Surrogate-model predictions

surrogate r2SCAN+rVV10 predicts that Li(110) on Al-ended Ti3AlC2(0001) (312 MAX structure) (remark: this method has passed no lab check, and failed one on pairs that react) has an ideal work of separation of 1.7 J/m^2.
surrogate r2SCAN+rVV10 predicts that a tetragonal MoO$_2$ (100)/cubic Pd$_3$Sn (111) junction has an ideal work of separation of 1.1 J/m^2.
surrogate r2SCAN+rVV10 predicts that Im-3m Nb(110) on Immm V3B4(112) has an ideal work of separation of 5.2 J/m^2.
surrogate r2SCAN+rVV10 predicts that a trigonal Si$_3$N$_4$ (10-10)/orthorhombic Sb$_2$S$_3$ (100) junction has an ideal work of separation of 1.3 J/m^2.
surrogate r2SCAN+rVV10 predicts that a hexagonal LaCu$_2$ (0001)/hexagonal HfB$_2$ (10-11) junction has an ideal work of separation of 3.2 J/m^2.
surrogate r2SCAN+rVV10 predicts that Fd-3m YIr2(110) on Fm-3m Ir(110) has an ideal work of separation of 5.9 J/m^2.
surrogate r2SCAN+rVV10 gives a hexagonal AlTi$_4$N$_3$ (0001)/cubic Ag (111) junction an ideal work of separation of 3.6 J/m^2.
surrogate r2SCAN+rVV10 predicts that a cubic LaCd (100)/cubic FeCo (110) junction has an ideal work of separation of 3.1 J/m^2.
surrogate r2SCAN+rVV10 predicts that a hexagonal ThNi$_2$ (0001)/cubic RuGe (100) junction (remark: this method failed a lab check: work of separation) has an ideal work of separation of 3.6 J/m^2.
surrogate r2SCAN+rVV10 gives an orthorhombic Y$_3$Ge$_4$ (001)/tetragonal Mo$_5$Si$_3$ (101) junction an ideal work of separation of 2.9 J/m^2.
surrogate r2SCAN+rVV10 gives a cubic NbRh$_3$ (100)/hexagonal PdTe (10-10) junction an ideal work of separation of 2.9 J/m^2.
surrogate r2SCAN+rVV10 predicts that I4/mmm In(001) on I4/mmm NbPd3(112) has an ideal work of separation of 2.6 J/m^2.
surrogate r2SCAN+rVV10 predicts that a tetragonal Sn (101)/orthorhombic Zr$_3$AlN (001) junction has an ideal work of separation of 2.4 J/m^2.
surrogate r2SCAN+rVV10 predicts that a hexagonal WN (0001)/cubic CaF$_2$ (110) junction (remark: this method failed a lab check: work of separation) has an ideal work of separation of 0.8 J/m^2.
surrogate r2SCAN+rVV10 predicts that a cubic LuRh$_2$ (111)/hexagonal NbSe$_2$ (0001) junction has an ideal work of separation of 2.4 J/m^2.
surrogate r2SCAN+rVV10 predicts that P42/mnm CoF2(100) on P42/mnm ZnF2(110) has an ideal work of separation of 0.8 J/m^2.
surrogate r2SCAN+rVV10 predicts that a cubic ScNi$_2$ (100)/cubic RuSi (100) junction (remark: this method failed a lab check: work of separation) has an ideal work of separation of 4.7 J/m^2.
surrogate r2SCAN+rVV10 gives a cubic K (110)/tetragonal ZnF$_2$ (100) junction (remark: this method failed a lab check: work of separation) an ideal work of separation of 0.9 J/m^2.
surrogate r2SCAN+rVV10 gives a cubic Cu (110)/monoclinic Ta$_2$Se$_3$ (10-1) junction an ideal work of separation of 1.3 J/m^2.
surrogate r2SCAN+rVV10 predicts that a tetragonal MnIr (110)/hexagonal Ta$_3$AlC$_2$ (0001) junction has an ideal work of separation of 5.3 J/m^2.
surrogate r2SCAN+rVV10 predicts that a monoclinic TaSb$_2$ (10-1)/rhombohedral Sb$_2$Te$_2$Se (0001) junction (remark: this method failed a lab check: work of separation) has an ideal work of separation of 0.3 J/m^2.
surrogate r2SCAN+rVV10 gives a cubic ZrRu (100)/orthorhombic ScGe (111) junction an ideal work of separation of 3.7 J/m^2.
surrogate r2SCAN+rVV10 gives I4/mcm W2B(001) on P63/mmc MoSe2(0001) (remark: this method failed a lab check: work of separation) an ideal work of separation of 1.7 J/m^2.
surrogate r2SCAN+rVV10 predicts that a hexagonal Dy (0001)/cubic Cs (100) junction has an ideal work of separation of 0.6 J/m^2.